This document contains no calculations or measurements, only machine-learned estimates of what each named method would give. Some random noise has been added.

What does estimated HSE06 give for the total cluster binding energy of a single C2Sb2V defect in silicon (remark: all defects neutral)? about 4.5 eV.
Estimated HSE06 defect-pair binding energy (all species neutral, positive for attraction) for an interstitial N atom and the Na_i defect side by side in germanium: 1.5 eV.
Estimated HSE06 predicts the pair binding strength (energy by which the neutral pair lies below its separate neutral constituents) for a pair of adjacent defects in Si (Fd-3m) comprising Li substituting for Si and one N atom in an interstitial position to be about 2.3 eV.
As for the nearest-neighbour configuration of W at a site normally held by Ge and substitutional Na in Ge (Fd-3m) (remark: all defects neutral), the pairwise binding energy with estimated HSE06 comes out at 1.67 eV.
Checked the estimated HSE06 total neutral-cluster binding energy for a complex of one vacancy and one Zn and two P on adjoining lattice sites in Si and got 4.96 eV.
Next is C at an interstitial site as a nearest neighbour of Sb on the Si sublattice in SiGe, ordered as zinc blende (the real alloy is random), where estimated HSE06 puts the neutral complex binding energy at about 1.2 eV.
